amorphous silicon boron sodium titanium oxide (Si0.47B0.27Na0.17Ti0.09O1.61) by ML-r2SCAN+rVV10 (remark: a learned potential made the glass) => Young's modulus 47 GPa
bcc molybdenum, dilute limit of Mn doping by ML-r2SCAN => solution energy relative to the elemental solute 0.2 eV
SrCa7Te4Se4 in P1, No. 1 by ML-r2SCAN => bulk modulus B 44 GPa
Al2AsP in P-4m2, V on Al's site, in the growth that favours it most by ML-r2SCAN with HSE06 band edges (remark: further charges may be stable) => defect formation enthalpy with the Fermi energy at midgap 1.5 eV
SnF4(001) [I4/mmm]/Ge(110) [Fd-3m] junction by ML-r2SCAN+rVV10 (remark: this method failed a lab check) => work of interfacial separation 0.6 J/m2
LiIn4GeBi3 in P-43m, No. 215, one indium and one bismuth atom with their lattice sites swapped, charge: 0 by ML-r2SCAN => energy cost of swapping two nearby atoms 0.5 eV
amorphous Te-Sb (13 at.% Sb, balance Te) by an ML model of a learned potential => mass density 6.0 g/cc
MnPHO3 homobilayer by ML-r2SCAN+rVV10 (remark: this method failed a lab check) => interlayer separation energy 0.28 J/m2
VNiPd3 in C2/c, No. 15 by ML-r2SCAN => plasma energy ħω_p 2.7 eV
InP/In0.25Ga0.75As0.25Sb0.75 interface, pseudomorphic on GaSb(110) by ML-HSE06+SOC (remark: this method failed a lab check) => valence band offset (first layer relative to the second layer) -0.8 eV
GaAl2As3 in Ima2, No. 46 by ML-HSE06, on the structure from r2SCANh => ion-clamped dielectric constant from the HSE06 hybrid functional 9
Mg2BeCdSe4 in P42/mcm, No. 132 by ML-r2SCAN+rVV10 => shear modulus G 19 GPa
Sc6Ni2Si in Immm by ML-r2SCAN => shear modulus G 37 GPa
ScNiGa2 on top of α-Ga2O3(0001) by ML-r2SCAN with HSE06 band edges (remark: this method failed a lab check) => n-type Schottky barrier 0.0 eV
Ti3Ga in P63/mmc by ML-r2SCAN => αV/3 at room temperature 9 ppm/°C
(101)-oriented TbMgSb surface in I4/mmm, No. 139 by ML-r2SCAN+rVV10 => γ_surf 1.2 J/m2
KRu4Sb2 in R-3m by ML-r2SCAN+rVV10 => estimated E_gap 0.0 eV
interface between amorphous Hf0.6In0.4O1.54N0.17 and 4H-SiC by ML-r2SCAN with hybrid band edges (remark: a learned potential made the glass; this method failed a lab check) => CBO (barrier for electrons) -0.8 eV
MgGa2GeN4 in I-42m, No. 121, aluminum incorporated on the germanium sublattice by ML-r2SCAN with HSE06 band edges (remark: further charges may be stable) => (1-/0) defect level above the top of the valence band 0.7 eV
Fr2BiCu3F11 in Pm, No. 6 by ML-r2SCAN+U+rVV10 => estimated E_gap 2.6 eV
ZrCo8Ni8 in Cmcm, No. 63 by ML-r2SCAN => plasma energy ħω_p 3.8 eV
(112)-oriented AuMgZn surface in P4/nmm, No. 129 by ML-r2SCAN => work function 4.0 eV
CuGa2 on top of Ga2AsP(110) by ML-r2SCAN => interface energy per unit area 0.8 J/m2
Cs3UBr6 in C2/c by ML-r2SCAN+U+rVV10 and HSE06 => electronic part of the relative permittivity (εel) 2.8